Estimates, from a fitted model

# ML-estimated band gap [electron volts]; ML-estimated bulk modulus [GPa]
Ba2AsSbS5 1.95 30.3
Ge2Sb2S4Se 1.51 32.4
CoLaO7Si2 3.51 108
NaSe2NO4F2 3.79 20.2
AlSnAgS4 2.32 37.2
Dy2Sr3P4O16 7.04 92
Y0.14Ga0.86N 3.19 172
TlSbP2O6 (space group P21) 3.73 26.0
Li5ZrAs3 1.00 46.0
Ag2SeS3 (space group P2_1/c) 1.85 31.4
Cu0.6039Na0.0061As0.625Ge0.385S2 1.83 30.7
In2Bi3Se6.99S0.01I 1.22 33.3
Pb0.4Ca0.3Sr0.276Ba0.024MoO4 (space group I41/a) 3.63 73
Cs6TaH3S7 3.23 15.1
Hf1.25Ti0.75O4 3.58 175
Y6NiSe2O16 3.78 140
Li2NiSn3Se8 0.90 38.5
PbAsO2Br 2.97 45.9
RbZnInTe3 (space group Cmcm) 1.77 18.0
In0.03TePb0.97 0.34 40.4
Rb2HgSnSe4 2.07 18.8
YNaHfS4 2.53 49.3
PdH5CI1.9Cl1.1N2 2.11 11.7
Ca2S4Sb4Se3Te 1.14 36.0